Surrogate-model predictions

| Crystal | Space group | Case | Theory | Remark | Result |
|---|---|---|---|---|---|
| 2H-WSe2 | P63/mmc | complex of Mo substituting for W and a vanadium interstitial defect | ML-hybrid DFT (HSE06) | - | binding energy (positive if they attract) (Mo_W(0) + vanadium_i(+2) → Mo_W–vanadium_i(+2)) -0.02 eV |
| zinc-blende GaAs | - | S at a site normally held by As with one Mo atom in place of a host Ga atom as its nearest neighbour | ML-HSE06 | - | association energy for Mo_Ga(-1) + S_As(+1) → Mo_Ga–S_As(0) 0.8 eV |
| quartz-type GeO2 | - | Fe in interstitial configuration with charge 0 | surrogate r2SCAN | - | migration energy 0.4 eV |
| LiTaO3 | R3c | -1 state of the N_O-V_O pair, rhombohedral | ML-predicted r2SCAN | - | rate-limiting migration barrier 3.37 eV |
| ZnTe | F-43m | interstitial Br atoms [+3], zinc-blende | surrogate r2SCAN | - | diffusion barrier 0.93 eV |
| polar orthorhombic HfO2 | - | Mg substituting for Hf next to an interstitial Fe atom | ML-HSE06 | shallow levels aren't counted | energy of the +2/+1 transition below the conduction band bottom 4.78 eV |
| HfZrO4 | Pc | Na_i defect and a single O vacancy side by side, an ordered alloy | ML-HSE06 | shallow levels aren't counted | ε(0/-1) − E_V 4.83 eV |
| hexagonal La2O3 | P-3m1 | Ge occupying one La site paired with Nb on the La sublattice at nearest-neighbour distance | ML-estimated HSE06 | - | binding energy with the Fermi level at mid-gap 0.42 eV |
| bixbyite Sc2O3 | - | F at an O site beside C on the O site | ML-predicted HSE06 | - | binding energy (positive if they attract) (between neutral defects) 2.46 eV |
| bixbyite Y2O3 | - | S_O–V_O complex in the -2 charge state | ML-estimated r2SCAN | - | kinetic barrier to long-range diffusion 3.11 eV |
| β-Si3N4 | - | vacancy on the N sublattice directly beside substitutional Hf on the Si site | estimated HSE06 | - | binding energy evaluated at mid-gap 1.92 eV |
| 3C-SiC | - | Al on C's site next to interstitial H | surrogate HSE06 | - | charge-neutral pair binding energy 2.49 eV |
| zinc-blende GaSb | - | nearest-neighbour configuration of substitutional Li on the Ga site and the Cu interstitial | ML-HSE06 | - | reaction energy gain for Li_Ga(-2) + Cu_i(+1) → Li_Ga–Cu_i(-1) 0.69 eV |
| ZB InP | - | Se atom occupying a P site beside Fe replacing an In atom | ML-HSE06 | - | energy gain upon Fe_In(0) + Se_P(+1) → Fe_In–Se_P(+1) 0.11 eV |
| diamond cubic Si | Fd-3m | single Sr atom replacing Si with substitutional W on the Si site as its nearest neighbour | ML-HSE06 | shallow levels aren't counted | (+2/+1) level measured from the valence band maximum 0.2 eV |
| NiSi2 | Fm-3m | Co_Si bound to a nearest-neighbour Si vacancy, fluorite-type | ML-estimated r2SCAN | - | rate-limiting migration barrier 1.79 eV |
| Al2O3 | R-3c | Ni migration by the interstitial mechanism, corundum, charge +1 | surrogate HSE06 | - | hopping barrier for long-range diffusion 1.99 eV |
| litharge-type SnO | - | mobile interstitial Co [+2] | estimated r2SCAN | - | diffusion barrier 0.66 eV |
| monoclinic ZrO2 | P21/c | nearest-neighbour pair of the Nb-on-Zr substitution and the P_O substitutional defect | ML-estimated HSE06 | - | binding energy (positive if they attract) (Nb_Zr(0) + P_O(-1) → Nb_Zr–P_O(-1)) 0.43 eV |
| In0.5Ga0.5As, with In and Ga in alternate (001) planes (the real alloy is mostly random) | - | Be on Ga's site next to Ti on Ga's site | ML-predicted HSE06 | - | stabilization energy of the pair in Be_Ga(-1) + Ti_Ga(+1) → Be_Ga–Ti_Ga(0) 0.26 eV |
| hexagonal BN | - | N substituting for B paired with the Zn-on-B substitution at nearest-neighbour distance | estimated HSE06 | shallow levels aren't counted | +1/0 level below the conduction band minimum 4 eV |
| wurtzite AlN | - | substitutional Ti on the Al sublattice next to an extra, interstitial O atom | ML-predicted HSE06 | - | binding energy in the neutral charge state 1.2 eV |
| fcc Rh | - | Ga on Rh moving with a neighbouring V_Rh | ML-estimated r2SCAN | - | kinetic barrier to long-range diffusion 1.71 eV |
| monoclinic Ga2O3 | - | complex of Fe substituting for Ga and substitutional La on the Ga sublattice | surrogate HSE06 | shallow levels aren't counted | (+1/0) level measured from the valence band maximum 0.86 eV |
| tetragonal SrTiO3 | - | N_O-Sb_Sr complex | surrogate HSE06 | shallow levels aren't counted | position of the +7/+6 level above the VBM 1.07 eV |
| hafnon (HfSiO4) | - | La on the Hf sublattice as a nearest neighbour of one Ge atom in place of a host Hf atom | ML-estimated HSE06 | shallow levels aren't counted | (-1/-3) level measured from the valence band maximum 5.22 eV |
| CaF2 | Fm-3m | substitutional O on the F sublattice paired with a Re atom occupying a Ca site | surrogate HSE06 | shallow levels aren't counted | ε(-2/-3) − E_V 9.35 eV |
| ZnSe | F-43m | S migration by the vacancy mechanism, zinc-blende, on Se's site, paired with a vacancy of Se, charge +2 | surrogate HSE06 | - | energy barrier for diffusion (excluding formation) 1.57 eV |
| zinc-blende BAs | - | nearest-neighbour pair of an empty As lattice site and a single As atom replacing B | ML-HSE06 | shallow levels aren't counted | +1/0 level, VBM-referenced 1.03 eV |
| C | Fd-3m | interstitially diffusing Sb in the -1 charge state, diamond-cubic | estimated HSE06 | - | long-range migration barrier 5.79 eV |
| cubic CeO2 | - | Sr in place of one Ce atom paired with a C_i interstitial | ML-predicted HSE06 | shallow levels aren't counted | transition level above valence band (-3/-4) 3.48 eV |
| periclase (MgO) | - | single Be interstitial next to a single Cu interstitial | ML-estimated HSE06 | - | stabilization energy of the pair in Be_i(0) + Cu_i(+1) → Be_i–Cu_i(+1) 1.26 eV |